Machine-learning estimates for known or invented materials (not first-principles results).

Crystal & Symmetry & Functional & Remark & Result \\
\hline
monolayer PdSe$_2$ contacted by VS$_2$ & - & ML-r2SCAN+rVV10 with HSE06 band edges & this method failed a lab check & electron barrier 1.64 eV \\
melt-quenched amorphous In-Al-W-Zn-O (cation ratio In:Al:W:Zn = 47:34:14:5) & - & ML-r2SCAN+rVV10 & a learned potential made the glass & formation energy -2.33 eV/atom \\
ScZrPdPt & F$\bar{4}$3m & ML-r2SCAN & - & shear modulus 28.2 GPa \\
LiLaAlGe$_2$ & P3m1 & ML-r2SCAN & - & predicted band gap 0.00 eV \\